Read every value below as a machine-learned estimate of what the stated method would give, not as a calculation or measurement. Some random noise has been added.

Note on one tungsten atom in an interstitial position at an interface site in the ZrGe2/Ge (001) stack (remark: an idealized interface): segregation energy per dopant atom with estimated r2SCAN is -4.3 eV.
At the estimated r2SCAN level, the bulk-to-interface segregation energy for the WGe2/Si (110) interface with cobalt at an interstitial site (remark: an idealized interface) is about -1.6 eV.
In the case of tungsten at an interstitial site in the interfacial region of ScTaO4/Si (001) (remark: an idealized interface; a learned potential made the glass), the interface segregation energy (lowest-energy interface site minus semiconductor bulk site) from estimated r2SCAN is 0.6 eV.
The entry for an interface between Hf5Si3 (Mn5Si3 type) and Ge (110) containing a single cobalt interstitial (remark: an idealized interface) records the estimated r2SCAN interface segregation energy (lowest-energy interface site minus semiconductor bulk site) as -2.5 eV.
Within estimated r2SCAN, the segregation energy (energy change on moving the dopant from inside the semiconductor to its most stable interface site) for interstitial hafnium at the interface of Si (001) with an overlayer of ScCu (remark: an idealized interface) comes to -2.57 eV.
For the bulk-to-interface transfer energy (dopant energy at the best interface site minus that in the semiconductor) for one selenium atom in place of a host Si atom where Mn5Ge3 (Mn5Si3 type) meets SiGe (110) (remark: an idealized interface), the estimated r2SCAN value is -2.0 eV.
The estimated r2SCAN number for the energy of segregation (dopant at the optimal interface site minus dopant in the semiconductor) of the sulfur interstitial located at the SiGe (001)/Ca0.8Ge0.2O1.2 boundary (remark: an idealized interface; a learned potential made the glass) is -2.2 eV.
Our estimated r2SCAN estimate of the interfacial segregation energy (energy at the preferred interface site, taking the semiconductor interior as zero) for the nitrogen-on-Si substitution at the interface of Si (111) with an overlayer of LaB6 (remark: an idealized interface) is -2.7 eV.
The estimated r2SCAN value of the dopant segregation energy (best interface site relative to the semiconductor interior, negative if the interface is preferred) for silicon on the Ge sublattice at the interface of Ir2Si (Co2Si type) on Ge (111) (remark: an idealized interface) is -0.4 eV.
Estimated r2SCAN segregation energy (final minus initial energy as the dopant leaves the semiconductor interior for the best interface site) for sulfur at a site normally held by Ge at the Ge (111) face beneath a layer of ZrSi2 (remark: an idealized interface): -3.6 eV.
Modelling bismuth occupying one Si site at the Y5Ge3/Si (111) interface (remark: an idealized interface) with estimated r2SCAN, one finds that the segregation energy is about -1.7 eV.
Property: segregation energy (energy change on moving the dopant from inside the semiconductor to its most stable interface site); system: the Zn_Ge substitutional defect at an interface site in the Cr/Ge (001) stack (remark: an idealized interface); estimated r2SCAN value: -0.76 eV.
With the estimated r2SCAN functional, the best-site segregation energy for the Ti_i defect at an interface site in the WSi2/SiGe (001) stack (remark: an idealized interface) works out to -2.5 eV.
This section concerns an interface between Ti3Ir and Si (110) containing interstitial molybdenum (remark: an idealized interface), whose segregation energy (energy change on moving the dopant from inside the semiconductor to its most stable interface site) in estimated r2SCAN is about -2.0 eV.
